Estimates, from a fitted model

-- ML-estimated rigidity modulus of Xe₀.₇₅I₀.₂₅ is 2.89 GPa